Surrogate-model predictions

According to ML-HSE06, I_i migration in rhombohedral LiO3Ta (space group R3c) (singly negative) has a migration barrier of 1.13 eV. According to ML-predicted r2SCAN, Ti migration by the interstitial mechanism in C (space group Fd-3m) (diamond-cubic, charge +1) has a migration barrier of 1.96 eV.